Properties predicted by machine learning for real and hypothetical materials (not simulated directly):

According to ML-r2SCAN, orthorhombic Y2GeO5 [Cmc21] (at 300 K) has a frequency ω at which the normalized cumulative κL reaches 90% of 188 cm⁻¹.
At the ML-r2SCAN+rVV10 level, Mg2I3Br [Pca21] (at 300 K) shows a frequency ω at which the normalized cumulative κL reaches 90% of 83 cm⁻¹.